Surrogate-model predictions

| Formula | Method | Remark | Result |
|---|---|---|---|
| BAs(111)B [F-43m]/ZrSiO4(100) [I4_1/amd] | estimated r²SCAN+rVV10 | - | work of separation per unit area 0.95 J/m^2 |
| Ir4Si5(001) [P2_1/m]/TlCl(110) [Pm-3m] | estimated r²SCAN+rVV10 | this method failed a lab check: work of separation | work of separation per unit area 0.94 J/m^2 |
| Pca21 ZrO2(100) on P63mc CdSe(11-20) | estimated r²SCAN+rVV10 | - | work of separation per unit area 0.49 J/m^2 |
| Ta3Al2C(100) [P4_132]/Mo3Al2C(100) [P4_132] | estimated r²SCAN+rVV10 | - | work of separation per unit area 5.51 J/m^2 |
| Ti3AlC(100) [Pm-3m]/Hf2Si(001) [I4/mcm] | estimated r²SCAN+rVV10 | - | work of separation per unit area 4.11 J/m^2 |
| PtGe2(010) [Pnnm]/KMgH3(100) [Pm-3m] | estimated r²SCAN+rVV10 | this method failed a lab check: work of separation | work of separation per unit area 0.89 J/m^2 |
| Immm Nb3B4(001) on Fm-3m Mg2Si(111) | estimated r²SCAN+rVV10 | this method failed a lab check: work of separation | work of separation per unit area 2.37 J/m^2 |
| BaTe2(112) [I4/mcm]/MgCN2(01-12) [R-3m] | estimated r²SCAN+rVV10 | - | work of separation per unit area 0.46 J/m^2 |
| IrSi(011) [Pnma]/IrGe(011) [Pnma] | estimated r²SCAN+rVV10 | - | work of separation per unit area 3.78 J/m^2 |
| I4/mcm V5Si3(100) on Im-3m Ta(110) | estimated r²SCAN+rVV10 | - | work of separation per unit area 4.58 J/m^2 |
| MoP(0001) [P-6m2]/GaAs(100) [F-43m] | estimated r²SCAN+rVV10 | this method failed a lab check: work of separation | work of separation per unit area 3.42 J/m^2 |
| Fm-3m ErSb(100) on Fd-3m LaRu2(100) | estimated r²SCAN+rVV10 | - | work of separation per unit area 2.13 J/m^2 |
| TiAlN2(001) [P4/mmm] [rock salt (100)]/FeB(210) [Pnma] | estimated r²SCAN+rVV10 | - | work of separation per unit area 3.03 J/m^2 |
| YGe3(010) [Cmcm]/Y2BiO2(103) [I4/mmm] | estimated r²SCAN+rVV10 | - | work of separation per unit area 1.66 J/m^2 |
| Ti3InN(111) [Pm-3m]/Ti5Si3(10-10) [P6_3/mcm] | estimated r²SCAN+rVV10 | - | work of separation per unit area 3.7 J/m^2 |
| P6/mmm YCu5(0001) on R-3 YI3(0001) | estimated r²SCAN+rVV10 | this method failed a lab check: work of separation | work of separation per unit area 0.31 J/m^2 |
| NaYS2(10-14) [R-3m]/SrTiN2(001) [P4/nmm] | estimated r²SCAN+rVV10 | - | work of separation per unit area 1.31 J/m^2 |
| AlB2(0001) [P6/mmm]/WC(10-11) [P-6m2] | estimated r²SCAN+rVV10 | - | work of separation per unit area 4.33 J/m^2 |
| TiSe2(0001) [P-3m1]/Li2CeP2(0001) [P-3m1] | estimated r²SCAN+rVV10 | this method failed a lab check: work of separation | work of separation per unit area 0.54 J/m^2 |
| NiB(111) [Cmcm]/NiSb(10-11) [P6_3/mmc] | estimated r²SCAN+rVV10 | - | work of separation per unit area 2.68 J/m^2 |
| Cd(0001)/GaN(11−20) (wurtzite type) | estimated r²SCAN+rVV10 | this method failed its lab check | interface separation energy 1.03 J/m^2 |
| Ba3As2O8(0001) [R-3m]/CaNb2O6(100) [Pbcn] | estimated r²SCAN+rVV10 | - | work of separation per unit area 1.4 J/m^2 |
| V3B4(110) [Immm]/Ta2Se3(10-1) [P2_1/m] | estimated r²SCAN+rVV10 | - | work of separation per unit area 1.16 J/m^2 |
| Ba2BiSbO6(11-20) [R-3]/InGaAs2(100) [P-4m2] [zincblende (110)] | estimated r²SCAN+rVV10 | - | work of separation per unit area 0.94 J/m^2 |
| CaTi2O4(001) [Cmcm]/GdNbO4(110) [C2/c] | estimated r²SCAN+rVV10 | this method failed a lab check: work of separation | work of separation per unit area 1.74 J/m^2 |
| CrB(010) [Cmcm]/WC(11-20) [P-6m2] | estimated r²SCAN+rVV10 | - | work of separation per unit area 5.7 J/m^2 |
| R-3m PdCoO2(01-15) on Pnma TaVO5(101) | estimated r²SCAN+rVV10 | this method failed a lab check: work of separation | work of separation per unit area 1.37 J/m^2 |
| ErMg(100) [Pm-3m]/RbSmO2(10-14) [R-3m] | estimated r²SCAN+rVV10 | this method failed a lab check: work of separation | work of separation per unit area 1.72 J/m^2 |
| Pm-3m ScRh3(111) on R-3m TlBiTe2(0001) | estimated r²SCAN+rVV10 | this method failed a lab check: work of separation | work of separation per unit area 1.05 J/m^2 |
| P21/c Pd7Se2(001) on Pm-3m ErMg(100) | estimated r²SCAN+rVV10 | - | work of separation per unit area 4.43 J/m^2 |
| P6/mmm ThIr5(10-10) on Fd-3m TiW(111) [bcc (111)] | estimated r²SCAN+rVV10 | - | work of separation per unit area 5.81 J/m^2 |
| TaN(100) [Fm-3m]/ZnO2H2(001) [P2_12_12_1] | estimated r²SCAN+rVV10 | this method failed a lab check: work of separation | work of separation per unit area 1.35 J/m^2 |